Estimated by a model fitted to DFT

We ran ML-predicted r2SCAN+rVV10 on Pnma PtGe(011) on Pm-3m HoHg(111) and found that its interfacial work of separation is 2.78 J m-2.
We ran ML-predicted r2SCAN+rVV10 on the antifluorite-type Li2O(111)–CuZn(110) interface (remark: this method failed a lab check: a work of adhesion's change between two substrates) and found that its interfacial work of separation is 0.7 J m-2.
When a Pt2Ge(10-10)/CaWO4(112) stack is calculated with ML-predicted r2SCAN+rVV10 (remark: this method failed a lab check: work of separation), the interfacial work of separation is 0.72 J m-2.
When a MnAl(001)/Mo2B(101) stack is calculated with ML-predicted r2SCAN+rVV10, the interfacial work of separation is 4.71 J m-2.
We ran ML-predicted r2SCAN+rVV10 on a WC(11-20)/AgCoO2(0001) stack (remark: this method failed a lab check: work of separation) and found that its interfacial work of separation is 2.71 J m-2.
We ran ML-predicted r2SCAN+rVV10 on P4/mmm BaNb4O6(001) on F-43m CuI(100) (remark: this method failed a lab check: work of separation) and found that its interfacial work of separation is 0.85 J m-2.
We ran ML-predicted r2SCAN+rVV10 on F-43m NdPdBi(110) on Fd-3m Ge(110) and found that its interfacial work of separation is 1.7 J m-2.
When a FePt(001)/KH(110) stack is calculated with ML-predicted r2SCAN+rVV10 (remark: this method failed a lab check: work of separation), the interfacial work of separation is 1.2 J m-2.